Estimated by a model fitted to DFT

| Crystal | System | Functional | Complex binding energy (isolated defects minus complex) for As_Hf^{1+} + Cd_Hf^{1-} -> (As_Hf-Cd_Hf)^{0} [eV] |
|---|---|---|---|
| m-hafnia | substitutional cadmium on the hafnium site paired with substitutional arsenic on the hafnium site | ML-predicted HSE | 0.69 |